Estimates for ideal, clean interfaces

We ran estimated r2SCAN+rVV10 on R32 Ni3Se2(10-11) on P63/mmc Ho(0001) and found that its W_sep is 2.96 J/m2.

We ran estimated r2SCAN+rVV10 on NdRhO₃ (100) on Sc₂Se₃ (001) and found that its W_sep is 1.74 J/m2.

When HfTe₃ (001) on BaZnO₂ (10-12) is calculated with estimated r2SCAN+rVV10 (remark: this method failed a lab check: work of separation), the W_sep is 0.41 J/m2.

When Sr₂TiO₄ (001) on As₂Te₃ (001) is calculated with estimated r2SCAN+rVV10, the W_sep is 0.49 J/m2.